This document contains no calculations or measurements, only machine-learned estimates of what each named method would give. Some random noise has been added.

We report the surrogate r2SCAN dopant segregation energy for a single Ti interstitial placed at the HfGe-on-SiGe(001) interface (remark: an idealized interface) as about -2.1 eV.
For the Ba(110)/Sc₂O₃(110) (bixbyite type) interface with a sheet density of 8.8e14 H atoms per cm² (remark: not checked against measurements), the film-substrate work of separation (including relaxation, with the impurity remaining on the surface where it is more stable) expected from surrogate r2SCAN is about 1.2 J/m2.
Property: relaxed separation energy per unit area; system: the CuZn(110)/La₂O₃(0001) (A-type sesquioxide type) interface after the addition of H at 0.50 monolayer coverage (remark: this method failed a lab check: a work of adhesion's change between two substrates); surrogate r2SCAN+rVV10 value: about 0.8 J/m2.
Here the interfacial work of separation for the interface between W(110) and Ta-terminated TaN(101̄2) (tungsten carbide structure) containing 1.4e15 O atoms per square centimetre (remark: this method has passed no lab check, and failed one on pairs that react) is given by surrogate r2SCAN+rVV10 as about 1.3 J/m2.
System: one Cl atom in an interstitial position in the interfacial region of Hf₅Ge₃ (Mn5Si3 type)/SiGe(001) (remark: an idealized interface); functional: surrogate r2SCAN; segregation energy per atom (most stable interface position minus a position inside the semiconductor): about -2.60 eV.
